IrO2 on 3C-SiC(110) by ML-r²SCAN with HSE06 band edges (remark: this method failed a lab check) => electron barrier 1.07 eV
In0.125Al0.875As/Si0.3125Ge0.6875 heterostructure, pseudomorphic on GaAs(001) by ML-HSE06 + spin-orbit coupling (remark: this method failed a lab check) => electron barrier from the first layer into the second -0.13 eV
Rh2TiTe6 (No. 146), (21-31) facet by an ML model of the study of adsorption in HSE06+D4 (starting from r²SCAN's structures) => adsorption energy of OH by HSE06+D4 -0.15 eV
Fr2V21AuN7 (No. 225), paired N-on-V and V-on-N antisites, charge: 0 by ML-r2SCAN => energy to exchange two nearby atoms 5.38 eV
amorphous Ga–Sb–Te (24 at.% Ga, 42 at.% Sb and 34 at.% Te) by ML-r²SCAN with HSE06's shift (remark: a learned potential made the glass; this method failed a lab check) => estimated Tauc gap 0.45 eV
KLiCa2Ge5O13 (P3m1) by ML-r2SCAN => mean lattice thermal conductivity with one isotope of each element at 300 K by the Boltzmann equation in r2SCAN 3.09 W/(m K)
K2SnSe2 (No. 14), Sb_Sn by an ML model of the study of a defect (r²SCAN+rVV10, against HSE06's band edges, with one trapped carrier's self-interaction removed) (remark: further charges may be stable) => defect's formation energy in mid-gap, under the growth that favours it 0.58 eV
KLiZn3O4 (No. 8) by ML-r2SCAN => shear modulus 40.4 GPa
Cs2FI (No. 123), F_Cs–Cs_F double antisite, charge: 0 by ML-r²SCAN+rVV10 => energy to exchange two nearby atoms 3.88 eV
R-3m RbDyO2(10-14) on P4/mmm K2PtCl4(001) by ML-r²SCAN+rVV10 with HSE06 band edges (remark: 4f levels left out) => valence offset (film less substrate) 0.77 eV
β-Ga2O3(010)/Re interface by ML-r2SCAN => interface energy 2.42 J/m²
perovskite PrScO3(100)/tetragonal Cu2HgSiTe4(001) stack by ML-r²SCAN+rVV10 (remark: this method failed a lab check) => work of separation 0.65 J/m²
P-3m1 Sb2Te(0001) on Pm-3m VIr3(111) by ML-r²SCAN+rVV10 (remark: this method failed a lab check) => work of separation 2.01 J/m²
IrTe2 contact to ML phosphorene by ML-r²SCAN+rVV10 with HSE06 band edges (remark: this method failed a lab check) => electron barrier 1.07 eV
MnNbAlCo4Ni (No. 216) by ML-r2SCAN => energy of formation -0.27 eV/atom
amorphous Si66Ga20Al14 oxynitride with 67% N by ML-r²SCAN+rVV10 (remark: a learned potential made the glass) => formation energy -1.55 eV/atom
Ca3CuO4 (Cmmm) by ML-r2SCAN (remark: without LO-TO splitting) => top optical phonon 538 cm-1
YBiSc2(BO3)4 (P1) by ML-r2SCAN => hole mass 2.83 m_e
Bi3TaO7 (No. 20) by ML-r2SCAN => mean electron mass 0.79 m_e
ErS on InGaP2(001) by ML-r²SCAN with HSE06 band edges (remark: this method failed a lab check; 4f levels left out) => electron barrier 0.86 eV
HfBa on an amorphous ZrO2 substrate by ML-r2SCAN (remark: a learned potential made the glass; this method failed a lab check) => effective work function 3.56 eV
Ti2MnC (R-3m), (10-17) surface by ML-r2SCAN => work function 3.79 eV
Pt6RuGa2 (P-62m) by ML-r2SCAN => bulk modulus 230 GPa
amorphous N0.6La0.4O2.1 on SiGe by ML-r²SCAN with hybrid band edges (remark: a learned potential made the glass; this method failed a lab check) => electron barrier 1.85 eV